V3SiGe2 (Immm, no. 71) was studied in ML-r2SCAN, from the Fermi surface, where its average plasma frequency equals 2.88 eV.